chromium (111)/rhombohedral molybdenum disulfide (0001) interface
functional: ML-r2SCAN+rVV10
remark: this method failed a lab check
W_sep: 1.55 J m⁻²

Ca2RhAl3 in P63/mmc, (11-20) surface
functional: ML-r2SCAN meta-GGA
workfunction: 3.54 eV

Rb2Bi2O(PO4)2 in P21212, orthorhombic
functional: ML-r2SCAN meta-GGA
predicted Eg: 3.92 eV

SnW4Ru45Os6 in P-6m2, hexagonal
functional: ML-r2SCAN meta-GGA
rigidity modulus: 200 GPa

K10Te4S in I4/m
functional: ML-r2SCAN+rVV10
hole effective mass mh*: 8.5 mₑ

Pb7S6O24 in P-1, triclinic
functional: ML-r2SCAN+U
effective mass of electrons: 1.70 mₑ

Nb2WO6 in C2/m, monoclinic
functional: ML-r2SCAN+U
effective mass of electrons: 1.24 mₑ

Ag7Al in Fm-3m, cubic, (100) surface
functional: ML-r2SCAN meta-GGA
workfunction: 4.30 eV

Ho2W3O12 in R-3c, interstitial Y
functional: an ML model of the study of a defect (r2SCAN, against HSE06's band edges)
remark: further charges may be stable
E_form (mid-gap Fermi level, growth conditions favoring the defect): 1.84 eV

TiIr/silicon (111)
functional: ML-r2SCAN with HSE06 band edges
remark: this method failed a lab check
n-type Schottky barrier: 0.40 eV

Co2Si-type Ni2Ge
functional: ML-r2SCAN meta-GGA
rigidity modulus: 47.7 GPa

Ni2Ga5 in P4/nmm, tetragonal, (001) surface
functional: an ML model of the study of adsorption in HSE06+D4 (starting from r2SCAN's structures)
adsorption energy ΔE_H calculated with HSE06+D4: -0.08 eV

TiZnBe4 in F-43m, cubic
functional: ML-r2SCAN meta-GGA
rigidity modulus: 118 GPa

amorphous As57Se43
functional: ML-r2SCAN+D3
remark: a learned potential made the glass
predicted bandgap without tail states: 1.55 eV

HfTi2B6 in P6/mmm
functional: ML-r2SCAN meta-GGA
ħω_p (r²SCAN): 4.01 eV

CeBr3Cl in C2/m
functional: ML-r2SCAN+rVV10
rigidity modulus: 7.9 GPa

GaAs0.75Sb0.25/Al0.625Ga0.375Sb heterojunction grown on GaAs(110)
functional: ML-HSE06 + spin-orbit coupling
remark: this method failed a lab check
conduction band step from GaAs0.75Sb0.25 to Al0.625Ga0.375Sb: -0.18 eV

Sr3Fe on amorphous ZrO2 with 4.5 O/nm² between them
functional: ML-r2SCAN meta-GGA
remark: a learned potential made the glass; this method failed a lab check
gate electrode EWF: 3.49 eV

amorphous SnPSe (atomic ratio Sn:P:Se = 17:13:70)
functional: ML-r2SCAN meta-GGA
remark: a learned potential made the glass
zero-frequency dielectric constant: 13.0

Ti12Mn4Ru7PtO4 in Fd-3m, cubic
functional: ML-r2SCAN+rVV10
predicted Eg: 0.00 eV

YZn4Ga3 in P4/mmm, tetragonal
functional: ML-r2SCAN meta-GGA
enthalpy of formation: -0.30 eV per atom

SnGe2O6 in C2/c, interstitial C
functional: an ML model of the study of a defect (r2SCAN, against HSE06's band edges)
remark: further charges may be stable
E_form (mid-gap Fermi level, growth conditions favoring the defect): 1.92 eV

TiRh4Se2S2 in Pm, monoclinic
functional: ML-HSE06 hybrid DFT
predicted Eg: 0.00 eV

In0.125Al0.6875Ga0.1875As/indium phosphide heterojunction grown on In0.5625Al0.4375P(001)
functional: ML-HSE06 + spin-orbit coupling
remark: this method failed a lab check
conduction band step from In0.125Al0.6875Ga0.1875As to InP: -0.49 eV

BePd/silicon (111)
functional: ML-r2SCAN meta-GGA
interfacial energy σ: 0.41 J m⁻²

MgTaTi3(PO4)6 in P1, triclinic
functional: ML-r2SCAN+U
enthalpy of formation: -2.86 eV per atom

MgIn4Sn in P-6m2, (10-11) surface
functional: ML-r2SCAN meta-GGA
workfunction: 3.97 eV

Al2In2Cu3AgTe8 in P1, triclinic, for T = 300 K
functional: ML-r2SCAN+rVV10
isotopically pure lattice thermal conductivity: 3.8 W/mK

Tm6UO12 in R-3, rhombohedral, N replacing O (N_O)
functional: ML-r2SCAN with HSE06 band edges
remark: further charges may be stable; 4f levels left out
acceptor ionization energy (0/1-): 1.64 eV

amorphous Si–Al–Y–Ti–O–N (28.5 at.% Si, 2.8 at.% Al, 2.4 at.% Y, 1 at.% Ti, 62 at.% O and 3.3 at.% N)
functional: ML-r2SCAN meta-GGA
remark: a learned potential made the glass
E_form: -2.88 eV per atom

lanthanum dihydride/InAlP2 (001)
functional: ML-r2SCAN meta-GGA
interfacial energy σ: -1.00 J m⁻²

BaNiO3 in R-3m, rhombohedral
functional: ML-HSE06 hybrid DFT
ε∞: 5.91